Machine-learning estimates, not calculations

ML-r2SCAN+rVV10 predicts that P63/mmc V2AlC(0001) on Pm-3m LuPd(100) has a work of separation per unit area of 3.63 J/m^2.
ML-r2SCAN+rVV10 gives tetragonal TaMoN (001) deposited on tetragonal HfH2 (112) a work of separation per unit area of 2.13 J/m^2.
ML-r2SCAN+rVV10 predicts that bcc Nb (110) deposited on orthorhombic SrRuO3 (100) has a work of separation per unit area of 3.5 J/m^2.
ML-r2SCAN+rVV10 predicts that hexagonal ScB2 (10-11) deposited on cubic NaBr (100) (remark: this method failed a lab check: work of separation) has a work of separation per unit area of 0.49 J/m^2.
ML-r2SCAN+rVV10 predicts that P63/mmc PtSn(10-11) on P63/mmc Al5C3N(0001) (remark: this method failed a lab check: work of separation) has a work of separation per unit area of 1.68 J/m^2.
ML-r2SCAN+rVV10 gives tetragonal MoSi2 (001) deposited on fluorite-type NiSi2 (111) a work of separation per unit area of 2.47 J/m^2.
ML-r2SCAN+rVV10 predicts that orthorhombic IrSi (101) deposited on orthorhombic Cu3Sn (100) has a work of separation per unit area of 2.48 J/m^2.
ML-r2SCAN+rVV10 gives trigonal PtSe2 (0001) deposited on orthorhombic AlInN2 (110) [wurtzite (10-10)] (remark: this method failed a lab check: work of separation) a work of separation per unit area of 0.63 J/m^2.
ML-r2SCAN+rVV10 predicts that Immm V3B4(001) on Fddd TiSi2(111) has a work of separation per unit area of 4.09 J/m^2.
ML-r2SCAN+rVV10 predicts that orthorhombic PdSi (101) deposited on orthorhombic CsPbBr3 (010) (remark: this method failed a lab check: work of separation) has a work of separation per unit area of 0.69 J/m^2.
ML-r2SCAN+rVV10 gives trigonal Co2AlSi2 (0001) deposited on D03 Fe3Si (100) a work of separation per unit area of 4.08 J/m^2.
ML-r2SCAN+rVV10 gives cubic YPt3 (110) deposited on cubic LaSn3 (110) a work of separation per unit area of 3.29 J/m^2.
ML-r2SCAN+rVV10 gives L10 NbIr (110) deposited on cubic Si (100) (remark: this method failed a lab check: work of separation) a work of separation per unit area of 4.94 J/m^2.
ML-r2SCAN+rVV10 predicts that tetragonal BaNb4O6 (001) deposited on orthorhombic InBr (010) (remark: this method failed a lab check: work of separation) has a work of separation per unit area of 0.62 J/m^2.
ML-r2SCAN+rVV10 predicts that an Ir (111)/ZnWO4 (010) stack (remark: this method failed a lab check: a work of adhesion's change between two substrates) has an interface separation energy of 1.03 J/m^2.
ML-r2SCAN+rVV10 gives a Ni (111)/Ta2O5 (111) stack (remark: this method failed a lab check: a work of adhesion's change between two substrates) an interface separation energy of 1.22 J/m^2.